formula; space group; functional; estimated band-gap energy [eV]
rhombohedral CaNbO3; R-3c; ML-HSE06; 0.00